Machine-learning estimates, not calculations

cubic diamond (carbon), substitutional Be impurity adjacent to a substitutional Be impurity
functional: estimated HSE
binding energy ((Be_C–Be_C)^{-} formed from Be_C^{-} + Be_C^{0}, positive if bound): 3.39 eV

GaAs [F-43m], O migration by the interstitial mechanism, zinc-blende, charge 0
functional: ML-predicted r²SCAN
migration barrier: 1.92 eV

wurtzite AlN [P63mc], Y on Al's site next to interstitial vanadium (V, which isn't a vacancy)
functional: estimated HSE
binding energy ((Y_Al–vanadium_i)^{0} formed from Y_Al^{0} + vanadium_i^{0}, positive if bound): 0.59 eV

2H-molybdenum disulfide, Mo-site B adjacent to Mo-site Y
functional: estimated HSE
remark: shallow levels aren't counted
(-/2-) CTL above the VBM: 0.64 eV

α-quartz germanium dioxide [P3121], Ge-site Al adjacent to Ge-site Si
functional: ML-HSE
binding energy ((Al_Ge–Si_Ge)^{+} formed from Al_Ge^{+} + Si_Ge^{0}, positive if bound): 0.24 eV

wurtzite zinc oxide, Zn-site Na adjacent to Co in an interstitial position
functional: ML-predicted HSE
binding energy ((Na_Zn–Co_i)^{2+} formed from Na_Zn^{-} + Co_i^{3+}, positive if bound): 1.94 eV

m-hafnium oxide, Be in an interstitial position adjacent to N in an interstitial position
functional: surrogate HSE
binding energy (neutral defects, positive if bound): 2.8 eV

hexagonal lanthanum oxide, La-site C adjacent to La-site C
functional: ML-HSE
binding energy ((C_La–C_La)^{4+} formed from C_La^{2+} + C_La^{2+}, positive if bound): 1.23 eV

theta-alumina, Li in an interstitial position adjacent to the O self-interstitial
functional: estimated HSE
binding energy ((Li_i–O_i)^{+} formed from Li_i^{+} + O_i^{0}, positive if bound): 0.25 eV

bixbyite yttrium oxide, diffusion of interstitial P, q = -1
functional: ML-estimated r²SCAN
migration barrier: 1.39 eV

monoclinic gallium oxide, Ga-site La adjacent to Ga-site Sn
functional: ML-predicted HSE
remark: shallow levels aren't counted
(2+/+) CTL above the VBM: 0.32 eV

boron nitride [F-43m], N-site As adjacent to N-site Br
functional: ML-predicted HSE
remark: shallow levels aren't counted
(2+/0) CTL above the VBM: 4.57 eV

α-calcium fluoride, Ca-site Al adjacent to Ca-site C
functional: ML-estimated HSE
remark: shallow levels aren't counted
(-/2-) CTL above the VBM: 7.48 eV

silicon-I, substitutional P impurity adjacent to Cu in an interstitial position
functional: ML-estimated HSE
binding energy ((P_Si–Cu_i)^{0} formed from P_Si^{+} + Cu_i^{0} + e⁻, positive if bound): 0.45 eV

3C-SiC [F-43m], interstitial Co next to interstitial H
functional: surrogate HSE
remark: shallow levels aren't counted
(2+/+) CTL above the VBM: 1.2 eV

ordered zincblende Si0.5Ge0.5, diffusion of interstitial Cr, q = 0
functional: surrogate r²SCAN
migration barrier: 0.72 eV

rhombohedral lanthanum aluminate [R-3c], Al-site Ge adjacent to La-site Ti
functional: ML-HSE
remark: shallow levels aren't counted
(2+/+) CTL above the VBM: 3.08 eV

diamond-cubic Ge [Fd-3m], Bi on Ge's site next to interstitial Cu
functional: ML-estimated HSE
binding energy (n-type limit, EF = Ec, positive if bound): -0.04 eV

ordered Hf0.5Zr0.5O2 [Pc], O-site C adjacent to Mn in an interstitial position, compositionally ordered alloy
functional: estimated HSE
binding energy ((C_O–Mn_i)^{2-} formed from C_O^{2-} + Mn_i^{0}, positive if bound): 0.64 eV

β-Si3N4 [P63/m], Sn on Si's site next to Te on N's site
functional: ML-predicted HSE
binding energy ((Sn_Si–Te_N)^{2+} formed from Sn_Si^{0} + Te_N^{2+}, positive if bound): 0.29 eV

zincblende cadmium telluride, diffusion of interstitial Sb, q = +3
functional: ML-predicted HSE
migration barrier: 1.02 eV

wurtzite GaN [P63mc], interstitial C next to interstitial F
functional: ML-predicted HSE
binding energy ((C_i–F_i)^{+} formed from C_i^{2+} + F_i^{-}, positive if bound): 2.28 eV

zinc-blende InP [F-43m], Ga on In's site next to interstitial F
functional: estimated HSE
remark: shallow levels aren't counted
(+/-) CTL below the CBM: 0.96 eV

romarchite (tin monoxide), O-site C adjacent to Sn-site Mg
functional: ML-HSE
binding energy (neutral defects, positive if bound): 1.18 eV